Properties predicted by machine learning for real and hypothetical materials

monoclinic Zr3Sn2Se8 (C2/m), Pr atom occupying a Sn lattice site (Pr_Sn)
functional: ML-DFT-HSE06
remark: further charges may be stable; 4f levels left out
E_c − ε(0/+1): 0.00 eV

orthorhombic Ba2SrO3 (Immm), Te atom occupying an O lattice site (Te_O)
functional: ML-r2SCAN with HSE06 band edges
remark: further charges may be stable
E_c − ε(0/+1): 2.80 eV

orthorhombic AsGa2N3 (Cmc21), N antisite on the Ga site (N_Ga)
functional: ML-DFT-HSE06
remark: further charges may be stable
E_c − ε(0/+1): 1.97 eV

SnMgAg₂S₄ (I4̄2m, No. 121), dysprosium on the tin site
functional: ML-r2SCAN with HSE06 band edges
remark: further charges may be stable; 4f levels left out
E_c − ε(0/+1): 1.51 eV

tetragonal zirconium oxide (ZrO2) (P42/mnm), Zn atom occupying an O lattice site (Zn_O)
functional: ML-DFT-HSE06
remark: further charges may be stable
E_c − ε(0/+1): 1.21 eV

tetragonal Rb2CaH4 (I4/mmm), H vacancy (V_H)
functional: ML-DFT-HSE06
remark: further charges may be stable
E_c − ε(0/+1): 1.58 eV

orthorhombic magnesium germanium diphosphide (MgGeP2) (Fmm2), Ge antisite on the P site (Ge_P)
functional: ML-DFT-HSE06
remark: further charges may be stable
E_c − ε(0/+1): 1.67 eV

tetragonal ordered CdTe0.5Se0.5 (I-42d), vanadium atom occupying a Cd lattice site
functional: ML-DFT-HSE06
remark: further charges may be stable
E_c − ε(0/+1): 0.52 eV

Zn2Sn2AsP3 (C2), As vacancy
functional: ML-DFT-HSE06
remark: further charges may be stable
E_c − ε(0/+1): 0.81 eV

rhombohedral Al3V2Au5O15 (R-3), Mg atom occupying an Au lattice site (Mg_Au)
functional: ML-DFT-HSE06
remark: further charges may be stable
E_c − ε(0/+1): 1.70 eV

tetragonal Ag2InGaTe4 (I-4), Co atom occupying a Ga lattice site (Co_Ga)
functional: ML-DFT-HSE06
remark: further charges may be stable
E_c − ε(0/+1): 1.30 eV

monoclinic La4N2Se3 (C2/c), Mn atom occupying a La lattice site (Mn_La)
functional: ML-DFT-HSE06
remark: further charges may be stable
E_c − ε(0/+1): 1.82 eV

cubic ordered Ga0.75Al0.25P (P-43m), Si atom occupying an Al lattice site (Si_Al)
functional: ML-r2SCAN with HSE06 band edges
remark: further charges may be stable
E_c − ε(0/+1): 0.05 eV

B6Se (R-3m), F on Se's site
functional: ML-DFT-HSE06
remark: further charges may be stable
E_c − ε(0/+1): 1.40 eV

orthorhombic YFO (YFeO3) (Pnma), O vacancy (V_O)
functional: ML-DFT-HSE06
remark: further charges may be stable
E_c − ε(0/+1): 1.06 eV

orthorhombic CaNdGaO4 (P212121), Nd antisite on the Ga site (Nd_Ga)
functional: ML-r2SCAN with HSE06 band edges
remark: further charges may be stable; 4f levels left out
E_c − ε(0/+1): 4.60 eV

hexagonal Sr4Ta2O9 (P63/m), Ta antisite on the Sr site (Ta_Sr)
functional: ML-DFT-HSE06
remark: further charges may be stable
E_c − ε(0/+1): 1.22 eV

MgZrN2 (Pna21), interstitial N
functional: ML-r2SCAN with HSE06 band edges
remark: further charges may be stable
E_c − ε(0/+1): 2.65 eV

orthorhombic strontium tin oxide (SrSnO3) (Pnma), La atom occupying a Sr lattice site (La_Sr)
functional: ML-r2SCAN with HSE06 band edges
remark: further charges may be stable
E_c − ε(0/+1): 0.01 eV

orthorhombic Cu3TaSe2S2 (Cmm2), Ta antisite on the Cu site (Ta_Cu)
functional: ML-r2SCAN with HSE06 band edges
remark: further charges may be stable
E_c − ε(0/+1): 1.42 eV

cubic disodium sulfide (Na2S) (Fm-3m), Eu atom occupying a Na lattice site (Eu_Na)
functional: ML-DFT-HSE06
remark: further charges may be stable
E_c − ε(0/+1): 0.38 eV

hexagonal silicon diphosphate (SiP2O7) (P63/m), Sb atom occupying a Si lattice site (Sb_Si)
functional: ML-DFT-HSE06
remark: further charges may be stable
E_c − ε(0/+1): 4.06 eV

orthorhombic ZrSiTe4 (Cmc21), O atom occupying a Te lattice site (O_Te)
functional: ML-r2SCAN+rVV10 with HSE06 band edges
remark: further charges may be stable
E_c − ε(0/+1): 0.88 eV

tetragonal SrGaAlTe4 (P4/nbm), Tm atom occupying a Sr lattice site (Tm_Sr)
functional: ML-r2SCAN+rVV10 with HSE06 band edges
remark: further charges may be stable; 4f levels left out
E_c − ε(0/+1): 0.02 eV